formula & symmetry & case & functional & remark & result \\
\hline
Sr₄Y₄SiSn₂O₁₆ & Cmcm & (130) face & ML-r2SCAN+rVV10 & - & E_vac − E_VBM 4.60 eV \\
WRe₂P & P6̄m2 & - & ML-DFT (PBEsol) & - & shear modulus μ 150 GPa \\
Fd-3m MgAl2O4(111) on F-43m BeTe(110) & - & - & ML-r2SCAN+rVV10 with HSE06 band edges & - & barrier height for holes going from MgAl₂O₄ to BeTe -2.82 eV \\
amorphous K₄₆.₂Bi₁₂.₃O₄₁.₅ & - & - & ML-r2SCAN meta-GGA & a learned potential made the glass & static dielectric constant ε_0 11.3 \\